Surrogate-model predictions for known or invented materials (not simulated directly)

CaMnAlZn6Pd8 (P4/mmm) was studied in ML-r2SCAN meta-GGA, where its bulk-to-shear modulus ratio equals 3.0.